# ML estimates for possibly hypothetical materials

At the ML-r2SCAN meta-GGA level, a CuV gate electrode on a-HfO<sub>2</sub> (remark: a learned potential made the glass; this method failed a lab check) shows an effective work function of 3.90 eV.
At the ML-r2SCAN meta-GGA level, amorphous Sn68Ga21In11 oxide (remark: a learned potential made the glass) shows a static dielectric constant of 14.3.
According to ML-r2SCAN meta-GGA, AlZn<sub>2</sub>CuPd<sub>2</sub> in I-43m, No. 217 has an estimated band gap of 0.00 eV.
According to ML-r2SCAN with HSE06 band edges, O substituting for P (OP) in FeP<sub>4</sub> in P2<sub>1</sub>/c, No. 14 (defect formation energy minimized over growth conditions) (remark: further charges may be stable) has a formation energy with Fermi level in mid gap of 2.20 eV.
At the ML-r2SCAN meta-GGA level, the (001) surface plane of YSc<sub>5</sub>Rh<sub>4</sub> in P4/mmm, No. 123 shows a work function of 3.10 eV.
At the ML-PBE0 level, Li<sub>3</sub>Sr<sub>2</sub>SbO<sub>6</sub> in C2/m, No. 12 (remark: without LO-TO splitting) shows a highest zone-center phonon frequency of 670 cm-1.
According to ML-r2SCAN meta-GGA, WTiZn<sub>12</sub> in Amm2, No. 38 has a phonon-limited resistivity at 300 K of 33.6 μΩ cm.
At the ML-DFT (PBEsol) level, LiSn<sub>3</sub>RuRh<sub>2</sub>Au in P-3m1, No. 164 shows a phonon-limited resistivity at 300 K of 16.7 μΩ cm.
According to ML-HSE06 + SOC, the junction between In<sub>0.125</sub>Al<sub>0.4375</sub>Ga<sub>0.4375</sub>As and MgS<sub>0.625</sub>Te<sub>0.375</sub>, pseudomorphic on InP(001) (remark: this method failed a lab check) has an electron barrier from the first layer into the second of 0.55 eV.
According to ML-r2SCAN meta-GGA, the (010) surface plane of RaMg<sub>2</sub>Se<sub>3</sub> in Immm, No. 71 has an ionization energy of 5.02 eV.
At the ML-HSE06 hybrid DFT level, Mn substituting for Yb (MnYb) in Sr<sub>2</sub>Yb<sub>2</sub>O<sub>5</sub> in C2/m, No. 12 (remark: further charges may be stable) shows a transition level above valence band (+1/0) of 1.12 eV.
At the ML-r2SCAN meta-GGA level, the (100) surface plane of Tl<sub>2</sub>PbZrS<sub>4</sub> in C2/c, No. 15 shows an ionization energy of 4.45 eV.
At the ML-r2SCAN+rVV10 level, Cmcm Ca3VN3(010) on P-3m1 SnSe2(0001) (remark: this method failed a lab check) shows a work of separation of 1.03 J/m².
At the ML-r2SCAN meta-GGA level, In<sub>7</sub>FeN<sub>8</sub> in F-43m, No. 216 (remark: without LO-TO splitting) shows a highest zone-center phonon frequency of 607 cm-1.
At the ML-r2SCAN+rVV10 with HSE06 band edges level, lead(111) bonded to lithium tantalate (11−20) (lithium niobate structure) shows an electron barrier of 0.94 eV.
At the ML-r2SCAN+rVV10 level, the nickel monoaluminide (110)/single-layer antimony telluride junction shows a unrelaxed work of separation of 1.02 J/m².
According to ML-HSE06 hybrid DFT, Ca<sub>2</sub>FeO<sub>3</sub>F in P4/nmm, No. 129 has an estimated band gap of 3.92 eV.
At the ML-r2SCAN+rVV10 level, Sr<sub>2</sub>Zn<sub>2</sub>Sb<sub>3</sub> in P-1, No. 2 (remark: without LO-TO splitting) shows a highest zone-center phonon frequency of 200 cm-1.
According to ML-r2SCAN meta-GGA, Ba2Pt3Tl4Ga in P-4m2 has a plasma frequency of 3.84 eV.
According to ML-r2SCAN+rVV10, KNa<sub>2</sub>TlCl<sub>6</sub> in R3, No. 146 (remark: without LO-TO splitting) has a highest zone-center phonon frequency of 262 cm-1.
At the ML-r2SCAN with HSE06's shift level, a-Si<sub>0.85</sub>Sc<sub>0.15</sub>O<sub>1.424</sub>N<sub>0.334</sub> (remark: a learned potential made the glass; this method failed a lab check) shows an estimated Tauc gap of 5.24 eV.
At the ML-r2SCAN+U level, Cu<sub>2</sub>Mg<sub>3</sub>O<sub>5</sub> in P-4n2, No. 118 shows a bulk modulus of 158 GPa.
According to ML-r2SCAN+D3, a-As<sub>18</sub>Ge<sub>14</sub>Si<sub>15</sub>Se<sub>37</sub>Te<sub>16</sub> (remark: a learned potential made the glass) has a formation energy of -0.12 eV/atom.
At the ML-DD-RSH-CAM level, Li substituting for Mg (LiMg) in LiNbO3-type MgSnO<sub>3</sub> (remark: further charges may be stable) shows a transition level above valence band (0/-1) of 2.30 eV.
According to ML-r2SCAN meta-GGA, the (01-2) surface plane of SnSi<sub>2</sub>O<sub>6</sub> in P-1, No. 2 has an ionization energy of 8.02 eV.
According to ML-r2SCAN+rVV10, amorphous 64.8SiO<sub>2</sub>-11.7In<sub>2</sub>O<sub>3</sub>-23.5ZrO<sub>2</sub> (mol%) (remark: a learned potential made the glass) has a density of 3.74 g/cm³.
According to ML-HSE06 hybrid DFT, Si substituting for Sb (SiSb) in Ba<sub>4</sub>Sb<sub>6</sub>O<sub>19</sub> in I23, No. 197 (remark: further charges may be stable) has a transition level above valence band (0/-1) of 1.01 eV.
According to ML-r2SCAN+rVV10, the thallium(0001)/single-layer hafnium disulfide junction has a unrelaxed work of separation of 0.56 J/m².
At the ML model of a dielectric-dependent hybrid + SOC level, BaHf0.5Ge0.5O3/KNbO3 on Sr0.5Ca0.5SnO3(001) (remark: this method failed a lab check) shows an electron barrier from the first layer into the second of -3.26 eV.
According to ML-r2SCAN meta-GGA, the (100) surface of SrCaFeO4 in I4mm has a work function of 3.74 eV.
At the ML-r2SCAN+rVV10 level, a sodium(110) [Im-3m]/Hf<sub>3</sub>Te<sub>2</sub>(001) [I4/mmm] junction (remark: this method failed a lab check) shows a work of separation of 0.58 J/m².
According to ML-r2SCAN+rVV10, Ru(0001) on Nb2C(0001) (anti-CdI2 structure) (remark: this method failed a lab check) has a work of separation of 5.88 J/m².